Estimates for ideal, clean interfaces

Task: estimate the ML-predicted r2SCAN+rVV10 result for cubic Nb(111)/orthorhombic W2C(010).
Answer: work of separation (WoS) 5.78 J m-2

Task: estimate the ML-predicted r2SCAN+rVV10 result for rhombohedral ZnSnF6(01-12)/trigonal HfSe2(0001).
Answer: work of separation (WoS) 0.15 J m-2

Task: estimate the ML-predicted r2SCAN+rVV10 result for cubic HoRh(100)/orthorhombic Ca3Ti2O7(100) (remark: this method failed a lab check: work of separation).
Answer: work of separation (WoS) 1.66 J m-2

Task: estimate the ML-predicted r2SCAN+rVV10 result for tetragonal Hf3Te2(001)/cubic Co2MnAl(100).
Answer: work of separation (WoS) 1.26 J m-2

Task: estimate the ML-predicted r2SCAN+rVV10 result for cubic Al(111)/cubic TbNiSb(110) (remark: this method failed a lab check: work of separation).
Answer: work of separation (WoS) 1.84 J m-2

Q: What does ML-predicted r2SCAN+rVV10 give for cubic ZrMo2(100)/cubic NdZn(100)?
A: The work of separation (WoS) is 3.76 J m-2.

Task: estimate the ML-predicted r2SCAN+rVV10 result for rhombohedral RbPrSe2(10-14)/orthorhombic SrSnO3(010).
Answer: work of separation (WoS) 1.15 J m-2

Task: estimate the ML-predicted r2SCAN+rVV10 result for Cmcm ScGe(001) on F-43m BeSe(100) (remark: this method failed a lab check: work of separation).
Answer: work of separation (WoS) 1.32 J m-2

Q: What does ML-predicted r2SCAN+rVV10 give for hexagonal Hf3Al3C5(0001)/rhombohedral B6P(0001) (remark: this method failed a lab check: work of separation)?
A: The work of separation (WoS) is 3.38 J m-2.

Q: What does ML-predicted r2SCAN+rVV10 give for rhombohedral Ti5Al2C3(0001)/tetragonal ThSiO4(110) (remark: this method failed a lab check: work of separation)?
A: The work of separation (WoS) is 2.26 J m-2.

Q: What does ML-predicted r2SCAN+rVV10 give for cubic YZn(100)/cubic Cu(110)?
A: The work of separation (WoS) is 3.47 J m-2.

Q: What does ML-predicted r2SCAN+rVV10 give for hexagonal BaAg5(0001)/orthorhombic ScAlN2(010) [wurtzite (10-10)] (remark: this method failed a lab check: work of separation)?
A: The work of separation (WoS) is 1.62 J m-2.